Approximate values from a learned model for real and hypothetical materials (not first-principles results).

* amorphous Zn57Ti43 oxide: ML-r2SCAN+rVV10 (remark: a learned potential made the glass) material density 4.8 g cm⁻³
* glassy Se-Ge-Si (34 at.% Ge and 16 at.% Si, balance Se): ML-r2SCAN+D3 (remark: a learned potential made the glass) energy of formation -0.2 eV/atom
* La2ZrP2C20 [P1], neutral Zr vacancy, Zr-rich: ML-DFT-r2SCAN E_f 5.0 eV
* β-Ta2N(0001) grown on C15 ZrW2(111): ML-r2SCAN+rVV10 (remark: this method failed a lab check) work of separation 6.8 J/m2
* ZrS [P1]: ML-rev-vdW-DF2 enthalpy of formation -1.7 eV/atom
* Sc3InTe6 (010) surface [No. 15]: ML-DFT-r2SCAN ionization potential (IP) 5.4 eV
* Nb3Re3OsZn2 (100) surface [No. 95]: ML-DFT-r2SCAN workfunction 4.3 eV
* lanthanum scandate/Ag0.5K0.5TaO3 on La0.5Bi0.5Al0.25Sc0.75O3(001): an ML model of a dielectric-dependent hybrid + SOC (remark: this method failed a lab check) band offset CBM(K0.5Ag0.5TaO3) − CBM(LaScO3) -2.4 eV
* Nb2Pt9Zn [No. 123]: ML-DFT-r2SCAN estimated band gap 0.0 eV
* bilayer VAgP2Se6: ML-r2SCAN+rVV10 (remark: this method failed a lab check) work of separation 0.26 J/m2
* HfTaN3 [P6/mmm]: ML-DFT-r2SCAN Drude plasma frequency 1.9 eV
* AuP3 [I-42d]: ML-HSEsol enthalpy of formation 0.0 eV/atom
* BaRh6Ag4 (10-12) surface [No. 191]: ML-RPBE ΔE_CO* (RPBE) -2.1 eV
* Mo3Os on O-terminated diamond(111): ML-r2SCAN with HSE06 band edges (remark: this method failed a lab check) electron barrier height 3.5 eV
* film of Ir3Al on amorphous alumina: ML-DFT-r2SCAN (remark: a learned potential made the glass) ideal work of separation with unrelaxed surfaces 2.0 J/m2
* Rb2AgNbS4 (111) surface [No. 70]: ML-r2SCAN+rVV10 γ_surf 0.3 J/m2
* lead titanate/PbGe0.75Ti0.25O3 on PrScO3(001): an ML model of a dielectric-dependent hybrid + SOC (remark: this method failed a lab check) band offset VBM(PbTiO3) − VBM(PbTi0.25Ge0.75O3) 0.2 eV
* Zn4InAsSe4 [P1], neutral Se vacancy, Se-rich: ML-r2SCAN+rVV10 E_f 3.2 eV
* NiP4O11 [P6322]: ML-r2SCANh ε_inf 2.6
* amorphous Mo58Si22Nb20 oxide: ML-DFT-r2SCAN (remark: a learned potential made the glass) DC dielectric constant 11
* Cd2(OH)2IF [Pmc21]: ML-r2SCAN+rVV10, averaged at 300 K direction-averaged hole mass 1.1 m_e
* CsAuIn2S4 [No. 164], temperature: 300: ML-r2SCAN+rVV10 mean κ_lat at room temperature with no phonon–isotope scattering (r2SCAN phonon BTE) 2.9 W m-1 K-1
* C7H10OS4Si [P-1], (100) surface, from the bulk band edges: ML-DFT-HSE06 ionization potential (IP) 5.7 eV
* interface between palladium diarsenide and aluminum phosphide (001): ML-DFT-r2SCAN interface energy per unit area 1.0 J/m2
* MoMnSi2 [P4mm], (101) surface: ML-DFT-r2SCAN γ_surf 2.2 J/m2
* Cs3AuSn4 [No. 59]: ML-r2SCAN+rVV10 mean κ_lat at room temperature with no phonon–isotope scattering (r2SCAN phonon BTE) 0.4 W m-1 K-1
* Pm-3m BaSnO3(100) on P42/mmc PtS(100), fit 2: ML-r2SCAN+rVV10 with HSE06 band edges band offset VBM(BaSnO3) − VBM(PtS) -1.7 eV
* Zn3BeAl8O16 [No. 115]: ML-DFT-r2SCAN estimated band gap 5.2 eV
* Ti3NbV2Cu3 [No. 25]: ML-DFT-r2SCAN modulus of rigidity (G) 51 GPa
* LaRhIn3 [No. 62]: ML-DFT-r2SCAN enthalpy of formation -0.7 eV/atom
* Sn [Fd-3m], dilute Cu solute: ML-DFT-r2SCAN heat of solution with respect to the pure elemental solute 1.3 eV
* tetragonal hafnium dihydride (101)/orthorhombic strontium hafnate (010): ML-r2SCAN+rVV10 with HSE06 band edges (remark: this method failed a lab check) electron barrier height 1.5 eV